Estimated by a model fitted to DFT

zinc-blende cadmium telluride (F-43m), scandium–vacancy pair moving on the cadmium sublattice, q = -1 by ML-estimated r2SCAN → migration barrier 1.21 eV
bixbyite scandium oxide (Ia-3), silver diffusing interstitially, q = 0 by ML-predicted r2SCAN → migration barrier 1.15 eV
zircon-type ZrSiO4 (I4_1/amd), lutetium diffusing interstitially, q = +3 by estimated HSE06 → migration barrier 0.85 eV
ordered ferroelectric HZO (Pc), manganese diffusing interstitially, q = +4 by ML-r2SCAN → migration barrier 2.37 eV
orthorhombic disilicon dinitride oxide (Cmc2_1), carbon–vacancy pair moving on the nitrogen sublattice, q = +2 by ML-estimated HSE06 → migration barrier 3.74 eV
SiC (F-43m), Fe migration by the interstitial mechanism, 3C, charge +3 by ML-r2SCAN → migration barrier 2.92 eV
zinc-blende boron arsenide (F-43m), antimony–vacancy pair moving on the boron sublattice, q = +1 by estimated HSE06 → migration barrier 4.48 eV
wurtzite gallium nitride (P6_3mc), molybdenum diffusing interstitially, q = 0 by ML-estimated r2SCAN → migration barrier 1.73 eV
Al2O3 (R-3c), Si migration by the interstitial mechanism, corundum, charge +2 by ML-HSE06 → migration barrier 2.43 eV
zinc-blende gallium phosphide (F-43m), gold diffusing interstitially, q = +1 by estimated r2SCAN → migration barrier 0.51 eV
diamond-cubic carbon (Fd-3m), antimony–vacancy pair moving on the carbon sublattice, q = -2 by surrogate HSE06 → migration barrier 9.32 eV
zinc-blende gallium arsenide (F-43m), tungsten diffusing interstitially, q = +2 by ML-predicted r2SCAN → migration barrier 1.17 eV
HfO2 (Pca21), S migration by the interstitial mechanism, polar orthorhombic, charge 0 by estimated r2SCAN → migration barrier 1 eV
rhombohedral yttrium oxyfluoride (R-3m), zirconium diffusing interstitially, q = +2 by surrogate r2SCAN → migration barrier 1.98 eV
zircon-type hafnium silicate (I4_1/amd), ruthenium diffusing interstitially, q = +3 by ML-predicted r2SCAN → migration barrier 1.47 eV
NiSi2 (Fm-3m), Ge migration by the vacancy mechanism, fluorite-type, on Ni's site, paired with a vacancy of Ni by ML-predicted r2SCAN → migration barrier 3.2 eV
Y3Al5O12 (Ia-3d), C migration by the interstitial mechanism, garnet, charge 0 by ML-estimated r2SCAN → migration barrier 1.47 eV
zinc-blende aluminum arsenide (F-43m), bromine diffusing interstitially, q = +1 by surrogate r2SCAN → migration barrier 1.34 eV
orthorhombic yttrium fluoride (Pnma), bromine diffusing interstitially, q = +1 by ML-predicted r2SCAN → migration barrier 0.91 eV
rutile tin dioxide (P4_2/mnm), nitrogen diffusing interstitially, q = -1 by ML-r2SCAN → migration barrier 1.57 eV
wurtzite beryllium oxide (P6_3mc), carbon–vacancy pair moving on the oxygen sublattice, q = 0 by ML-estimated r2SCAN → migration barrier 3.26 eV
tetragonal zirconia (P4_2/nmc), gold diffusing interstitially, q = +3 by ML-r2SCAN → migration barrier 1.99 eV
bulk 2H-tungsten disulfide (P6_3/mmc), beryllium diffusing interstitially, q = +2 by estimated r2SCAN → migration barrier 0.59 eV
diamond-cubic germanium (Fd-3m), tungsten diffusing interstitially, q = +2 by ML-predicted HSE06 → migration barrier 1.21 eV